Estimates from a network trained on simulations for known or invented materials.

formula & case & method & remark & acceptor ionization energy (0/1-) [eV] \\
\hline
wadeite-type K2TiSi3O9 & titanium on the silicon site & ML-r2SCAN with HSE06 band edges & further charges may be stable & 4.73 \\